Estimates for ideal, clean interfaces

| formula | functional | remark | W_sep [J m⁻²] |
|---|---|---|---|
| P63/mmc AlTi4N3(0001) on P63/mmc Pt2B(0001) | surrogate r²SCAN+rVV10 | - | 6.1 |
| film of cubic MgS(100) on rhombohedral LaAlO3(01-12) | surrogate r²SCAN+rVV10 | - | 1.1 |
| film of hexagonal YCu5(11-21) on rhombohedral RbPrSe2(10-14) | surrogate r²SCAN+rVV10 | this method failed a lab check: work of separation | 1.1 |
| film of cubic SrTl(110) on cubic ScAuSn(110) | surrogate r²SCAN+rVV10 | this method failed a lab check: work of separation | 1.8 |
| film of cubic Mo3Ge(111) on hexagonal Zn(0001) | surrogate r²SCAN+rVV10 | - | 3.3 |
| film of cubic YB6(111) on monoclinic MoO2(100) | surrogate r²SCAN+rVV10 | - | 2.2 |
| film of hexagonal WC(11-20) on cubic FeCo(110) | surrogate r²SCAN+rVV10 | - | 4.4 |
| La(111) on Si2N2O(010) (sinoite structure) | surrogate r²SCAN+rVV10 | this method failed its lab check | 2.6 |
| film of bcc V(111) on zinc-blende AlSb(111)B | surrogate r²SCAN+rVV10 | this method failed a lab check: work of separation | 3.4 |
| Pnma SrNbO3(010) on I4mm BaSrTi2O6(110) [perovskite (100)] | surrogate r²SCAN+rVV10 | this method failed a lab check: work of separation | 3.4 |
| film of cubic SrTl(100) on tetragonal SrNb4O6(001) | surrogate r²SCAN+rVV10 | - | 2.4 |
| film of trigonal Ta2C(01-11) on CsCl-type NdHg(111) | surrogate r²SCAN+rVV10 | - | 2.4 |